# Predictions of a model fitted to DFT for known or invented materials (not calculations)

## face-centered cubic Pt, dilute limit of Mg doping
ML-r2SCAN results
heat of solution with respect to the pure elemental solute: -2.61 eV

## BaPt on amorphous HfO2 with 4.5 O/nm² between them
ML-r2SCAN results
remark: a learned potential made the glass
unrelaxed interfacial separation energy per unit area: 2.64 J/m^2

## RbSmZnTe3 (space group Cmcm), (011) surface, from the bulk band edges
ML-r²SCAN+rVV10 results
remark: 4f levels left out
ionization energy: 5.14 eV

## BeZnOS (space group P63mc), at 300 K
ML-r2SCAN results
lattice thermal conductivity without isotope scattering: 26.4 W/m·K

## rhombohedral K2N7Ti5 (space group R-3m, no. 166), neutral N vacancy defect, nitrogen chemical potential at its upper limit
ML-r2SCAN results
formation enthalpy: 2.17 eV

## tetragonal Cr5Mo4 (space group I4/mmm, no. 139)
ML-r2SCAN results
G: 110 GPa

## monolayer WSe2 on Au(110)
ML-r²SCAN+rVV10 results
unrelaxed separation energy per unit area: 0.75 J/m^2

## monoclinic Br2C2N2S2 (space group P21/c, no. 14)
ML-r²SCAN+rVV10 results
bulk modulus B0: 11.1 GPa

## TaZn2S3 in bilayer form
ML-r²SCAN+rVV10 results
remark: this method failed a lab check
work of separation W_sep: 0.344 J/m^2

## Ti in hcp Co at 850 K
ML-r2SCAN results
ΔG_seg (bulk → GB): -0.30 eV

## cubic Ba2CaO6Te (space group Fm-3m, no. 225), N replacing O
ML-HSE06 results
remark: further charges may be stable
(0/-1) CTL above the VBM: 2.34 eV

## hexagonal Al2GaTl2Zr4(0001) slab (space group P-6m2, no. 187)
ML-r2SCAN results
workfunction: 3.88 eV

## In0.5625Ga0.4375As0.25P0.75/InxAl1−xP (x = 0.3125) interface, strained to GaAs0.5Sb0.5 (001)
ML-HSE06+SOC results
remark: this method failed a lab check
conduction band offset of the second layer with respect to the first layer: 0.17 eV

## CaCuOF (space group P4/nmm), O vacancy
ML-HSE06 results
remark: further charges may be stable
(+1/0) CTL above the VBM: 0.88 eV

## tetragonal Ga13N3P6Te6 (space group P-4, no. 81)
ML-DD-r²SCANH with spin-orbit coupling results
estimated bandgap energy: 1.07 eV

## trigonal Co2CrMn4N2Ta (space group P3m1, no. 156)
ML-PBEsol results
G: 130 GPa